# Machine-learning estimates for possibly hypothetical materials (not first-principles results)

Compound  Functional  Remark  Predicted Tauc gap [eV]
amorphous K46Si28B26 oxide  ML-r2SCAN with HSE06's shift  a learned potential made the glass; this method failed a lab check  5.83